amorphous B0.7Ge0.3O1.65/In2AsP | ML-r2SCAN with hybrid band edges (remark: a learned potential made the glass; this method failed a lab check) | electron barrier height 3.93 eV
DyOF (P4/nmm) | ML-r2SCAN meta-GGA | electron band mass 0.68 mₑ
La3Se4 on Ge(001) | ML-r2SCAN meta-GGA | interface energy E_int 0.74 J/m^2
BaY5O8 (111) surface (#216) | ML-RPBE | CO adsorption energy (RPBE) -1.08 eV
Ta5B3 (#139) | ML-r2SCAN meta-GGA | E_form -0.62 eV atom⁻¹
C14H10N6 (#2), carbon on the nitrogen site (C_N), in the growth limit that most favours this defect | ML-r2SCAN with HSE06 band edges (remark: further charges may be stable) | formation energy with the Fermi level at midgap 1.09 eV
WRu3 (#59) | ML-r2SCAN meta-GGA (remark: without LO-TO splitting) | ω_max(Γ) 231 cm-1
β-In0.5Al0.5GaO3/β-Al0.5In0.25Ga1.25O3 heterojunction, strained to β-Ga2O3 (−201) | an ML model of a dielectric-dependent hybrid + SOC (remark: this method failed a lab check) | hole barrier from β-Al0.5In0.5GaO3 into β-Al0.5In0.25Ga1.25O3 0.25 eV
K7I8 (#1) | ML-r2SCAN+D4 (remark: without LO-TO splitting) | ω_max(Γ) 141 cm-1
C7H13NO2S2 (#148), vanadium replacing hydrogen | ML-HSE06 hybrid DFT (remark: further charges may be stable) | trap level Et − Ev (1+/0) 2.36 eV
ZrTe2 contact to single-layer WSi2N4 | ML-r2SCAN+rVV10 | work of separation without relaxation 0.27 J/m^2
Cs4NpPaMo2O12 (#6) | ML-r2SCAN meta-GGA | electron band mass 3.3 mₑ
La2Sn5/4H-SiC(0001) interface | ML-r2SCAN with HSE06 band edges (remark: this method failed a lab check) | n-type Schottky barrier height 1.29 eV
AlSb0.3125As0.6875/CdSe0.375S0.625 heterojunction, strained to Al0.75Ga0.25P (001) | ML-HSE06 + SOC (remark: this method failed a lab check) | hole barrier from AlAs0.6875Sb0.3125 into CdS0.625Se0.375 1.26 eV
Au(111)/Y2O3(110) | ML-r2SCAN+rVV10 (remark: this method failed a lab check) | work of interfacial separation per unit area 0.98 J/m^2
amorphous Hf62Al23Te15 oxide | ML-r2SCAN meta-GGA (remark: a learned potential made the glass) | DC dielectric constant 16.4
film of YB4(001) (P4/mbm) on AlF3(01-12) (R-3c) | ML-r2SCAN+rVV10 with HSE06 band edges (remark: this method failed a lab check) | n-type Schottky barrier height 2.77 eV
CoRhBi2 (01-14) surface (#164) | ML-r2SCAN meta-GGA | electron work function 4.32 eV
Al29.6Si10.9O45.8N13.7 glass | ML-r2SCAN meta-GGA (remark: a learned potential made the glass) | energy of formation per atom -2.58 eV atom⁻¹
In0.125Ga0.875As0.8125P0.1875/GaAs0.0625P0.75Sb0.1875 heterojunction, strained to Al0.5Ga0.5As (001) | ML-HSE06 + SOC (remark: this method failed a lab check) | hole barrier from In0.125Ga0.875As0.8125P0.1875 into GaAs0.0625P0.75Sb0.1875 -0.06 eV
amorphous Al2O3 with a crystalline AgPb overlayer | ML-r2SCAN meta-GGA (remark: a learned potential made the glass; this method failed a lab check) | metal gate effective work function 4.06 eV
TaFeMn (Cmcm), Ta and Fe on each other's sites, charge: 0 | ML-r2SCAN meta-GGA | total energy change on exchanging the positions of two nearby atoms 0.79 eV
Ni(001) on Si2N2O(110) (sinoite structure) | ML-r2SCAN+rVV10 with HSE06 band edges | n-type Schottky barrier height 4.16 eV
I4/mmm ZrH2(101) on Fm-3m CdF2(111) | ML-r2SCAN+rVV10 with HSE06 band edges (remark: this method failed a lab check) | n-type Schottky barrier height 0.13 eV
olivine-type calcium thiosilicate, chlorine replacing sulfur (Cl_S) | ML-r2SCAN with HSE06 band edges (remark: further charges may be stable) | trap level Et − Ev (1+/0) 2.83 eV
amorphous Co65B18Hf11Sc6 | ML-r2SCAN meta-GGA (remark: a learned potential made the glass) | mass per unit volume 9.03 g/cm^3
FeTiB glass (atomic ratio Fe:Ti:B = 59:8:33) | ML-r2SCAN meta-GGA (remark: a learned potential made the glass) | mass per unit volume 6.76 g/cm^3
LaGaO3/NaSbO3 heterojunction, strained to PbZr0.5Ge0.5O3 (001) | an ML model of a dielectric-dependent hybrid + SOC (remark: this method failed a lab check) | hole barrier from LaGaO3 into NaSbO3 0.55 eV
Li3Mg4Ni (001) surface (#123) | ML-r2SCAN meta-GGA | surface energy γ 0.63 J/m^2
Br solute in Ag at 400 K | ML-r2SCAN meta-GGA | ΔG_seg at grain boundaries -0.60 eV
As2Se2S (#62), chlorine replacing sulfur (Cl_S) | an ML model of the study of a defect (r2SCAN+rVV10, against HSE06's band edges) (remark: further charges may be stable) | E_form (mid-gap Fermi level, growth conditions favoring the defect) 0.47 eV
RhCuGa2 (001) surface (#85) | ML-r2SCAN meta-GGA | surface energy γ 1.33 J/m^2